Estimates, from a fitted model

For each compound: ML-estimated band gap energy [eV]; ML-estimated Debye temperature [K]; ML-estimated total thermal conductivity [W/(m K)]; ML-estimated bulk modulus [GPa]; ML-estimated fusion temperature [kelvin]
Na6HgO4 | 2.67, 342, 2.90, 52, 1100
TaKSe2S7 | 1.83, 184, 1.05, 17.7, 790
Mg(KS)2 | 3.93, 280, 2.02, 28.4, 1200
RbLaSiS4 | 3.91, 226, 1.03, 25.8, 1400
MoSeTe (space group P6_3/mmc) | 1.17, 236, 16.1, 46.0, 1500
Li0.21Cu1.79CdSiS4 | 2.54, 307, 1.46, 83, 1300
NaLaGeTe4 | 1.16, 149, 0.71, 22.3, 1000
In0.9Fe2.1O4 | 1.10, 459, 7.4, 165, 1800
Lu2MnZnO6 | 2.17, 406, 2.20, 188, 1900
Cs3PrMo3O12 | 3.71, 222, 1.16, 31.6, 1300
BaGa2Sn0.05Ge0.95S6 | 3.27, 273, 0.92, 42.1, 1300
Cs4AsAu9S8 | 2.25, 105, 0.465, 17.3, 900
Zn0.75Mn0.25Te | 2.21, 207, 4.02, 44.4, 1300
CaLu2Ru3O10 | 0.40, 452, 2.35, 197, 1800
Al0.4Ga0.6Sb | 1.12, 278, 13.7, 58, 1000
Ba3Ti2S5Br4 | 1.58, 205, 0.495, 28.6, 1200
Cs2SnI5.63Cl0.37 | 1.29, 99.8, 0.377, 10.3, 720
Pd4As2I3 | 1.42, 150, 6.4, 40.8, 820
Cs2Fe2MgCl8 | 3.35, 195, 0.78, 20.6, 800
Cd4SnP4 | 0.88, 244, 1.90, 61, 1000
Tl12Cu2SiSe4O22 | 2.36, 177, 0.84, 37.4, 850
ReSnTeS3 | 0.82, 184, 2.59, 39.6, 1100
Sc0.22In0.78N | 1.79, 423, 18.0, 139, 1800
FeF1.99H0.01 | 5.91, 430, 4.07, 101, 1300
Na2PdBr4 | 1.77, 160, 1.03, 15.5, 680
Li0.1Na0.9AsSe2 | 1.72, 188, 0.80, 21.3, 690
LiZnAsS4 | 2.60, 275, 2.50, 30.3, 930
Cu1.85Zn0.561Sr0.099Hg0.44GeO4.1 | 1.76, 310, 1.80, 100, 1200
Re3SbTeBrCl12 | 1.62, 138, 0.86, 15.4, 590
Ge0.98C0.02O | 2.41, 339, 3.56, 36.2, 950
Li3Bi2I9 | 1.84, 131, 0.365, 15.3, 720
Rb2NbAg0.94Li0.06Se4 | 2.08, 139, 0.67, 16.7, 1000